Rough figures, taken from calculations and perturbed at random

Formula, System, Method, Transition level above valence band (-1/-2) [eV]
2H-WSe2, tungsten-site vacancy complexed with selenium-site nitrogen, approximate HSE06, 0.88